Approximate values from a learned model for materials that may not exist (not simulated directly):

When the (201) surface of Be(SCN)2 (C2) is calculated with ML-r2SCAN, the directionally averaged tensile surface stress is 0.07 N/m.

We ran ML-r²SCAN+rVV10 on the (021) surface of CsSmMgTe3 (Cmcm) (from the bulk band edges) (remark: 4f levels left out) and found that its conduction band minimum below the vacuum level is 2.88 eV.